Learned estimates of DFT results for possibly hypothetical materials.

Task: estimate the ML-r2SCAN result for the (110) facet of BaGa<sub>2</sub>B<sub>2</sub>O<sub>7</sub> (space group Cmcm).
Answer: ionization potential 6.5 eV

Q: What does ML-r²SCAN+rVV10 give for the (120) facet of CsK<sub>2</sub>Dy<sub>3</sub>Se<sub>3</sub>S<sub>3</sub> (space group Pbcm) (remark: 4f levels left out)?
A: The ionization potential is 4.6 eV.

Q: What does ML-PBEsol give for the (110) facet of sodium dimolybdate (space group C2/m)?
A: The ionization potential is 7.5 eV.

Q: What does ML-r2SCAN give for the (001) facet of HfWRe<sub>2</sub>N<sub>6</sub> (space group C222<sub>1</sub>)?
A: The ionization potential is 3.0 eV.